Estimates, from a fitted model

For each compound: ML-estimated polycrystalline Young's modulus [GPa]; ML-estimated volume per atom [Å³/atom]
NiCr₂: 260 11.69
Ti₀.₄₄Mo₀.₅₆C: 501 10.23
Nb1.26Mn1.74: 210 14.22
Mg₃Sb₁.₁₂₅As₀.₃₇₅Bi₀.₄₉Te₀.₀₁: 43 25.7
MnTiSb: 130 17.82
Ti₀.₈₈In₀.₁₂: 130 17.88
Ti₂AlC₀.₉N₀.₁: 270 13.73
SCo₄Bi₁₂: 54 25.1